These calculated values have been blurred a little, so none is exact

Task: estimate the approximate HSE06 result for a defect pair of the hydrogen interstitial and a carbon atom occupying an oxygen lattice site (H<sub>i</sub>–C<sub>O</sub>) in o-HfO<sub>2</sub> (space group Pca2<sub>1</sub>).
Answer: E<sub>CBM</sub> - E(-/+) 2.85 eV

Q: What does approximate HSE06 give for a defect pair of a fluorine atom occupying an oxygen lattice site and a carbon atom occupying an oxygen lattice site (F<sub>O</sub>–C<sub>O</sub>) in monoclinic HfZrO<sub>4</sub> (space group Pc) (alloy in an ordered configuration)?
A: The E<sub>CBM</sub> - E(2-/-) is 0.01 eV.

Q: What does approximate HSE06 give for Si on Al's site in α-Al2O3 (space group R-3c)?
A: The E<sub>CBM</sub> - E(-/+) is 1.37 eV.

Q: What does approximate HSE06 give for a defect pair of the sodium interstitial and a boron atom occupying a silicon lattice site (Na<sub>i</sub>–B<sub>Si</sub>) in α-quartz SiO<sub>2</sub> (space group P3<sub>2</sub>21)?
A: The E<sub>CBM</sub> - E(0/+) is 6.81 eV.

Task: estimate the approximate HSE06 result for a defect pair of magnesium on a lattice site and aluminum on a lattice site (Mg<sub>C</sub>–Al<sub>C</sub>) in cubic diamond (C).
Answer: E<sub>CBM</sub> - E(0/+) 4.24 eV